Machine-learning estimates, not calculations

ML-r2SCAN predicts that In on the Si site paired with a Si vacancy [-1] in 4H-SiC has a migration barrier of 4.43 eV.

estimated r2SCAN predicts that Ru interstitial in the 0 charge state in ZrO2 (P21/c) (monoclinic) has a migration enthalpy of 2.57 eV.